Machine-learning estimates, not calculations

When Fd-3m ZrW2(100) on Cmce Ta3I7(001) is calculated with surrogate r2SCAN+rVV10 (remark: this method failed a lab check: work of separation), the ideal work of separation (W<sub>sep</sub>) is 1.06 J/m^2.